crystal, theory, remark, energy of formation per atom [eV atom⁻¹]
"gallium-arsenic-selenium glass (12 at.% Ga, 37 at.% As and 51 at.% Se)", ML-r2SCAN+D3, a learned potential made the glass, -0.16
amorphous Si91La6Ta3 oxynitride with 34% N, ML-r2SCAN, a learned potential made the glass, -2.23
amorphous Mg54Si25Pt21 oxide, ML-r2SCAN, a learned potential made the glass, -2.66
amorphous Sb25Ge28As6Se41, ML-r2SCAN+D3, a learned potential made the glass, -0.07
"germanium-arsenic-tellurium-selenium glass (22 at.% Ge, 18 at.% As, 41 at.% Te and 19 at.% Se)", ML-r2SCAN+D3, a learned potential made the glass, 0.02
Si18.6Y12.3Sr11.4O39.3N18.5 glass, ML-r2SCAN, a learned potential made the glass, -2.67
amorphous As16Ga5Si5Se74, ML-r2SCAN+D3, a learned potential made the glass, -0.10
amorphous La56Al29Ge15 oxide, ML-r2SCAN, a learned potential made the glass, -3.29
"magnesium-arsenic-tellurium glass (23 at.% Mg, 14 at.% As and 63 at.% Te)", ML-r2SCAN+D3, a learned potential made the glass, -0.29
"germanium-arsenic-antimony-tellurium-selenium glass (6 at.% Ge, 27 at.% As, 2 at.% Sb, 5 at.% Te and 60 at.% Se)", ML-r2SCAN+D3, a learned potential made the glass, -0.04
Al18.7Si15.1Ti3.6La2.4O42.1N18 glass, ML-r2SCAN, a learned potential made the glass, -2.48
"arsenic-antimony-tellurium-selenium glass (36 at.% As, 6 at.% Sb, 22 at.% Te and 36 at.% Se)", ML-r2SCAN+D3, a learned potential made the glass, 0.01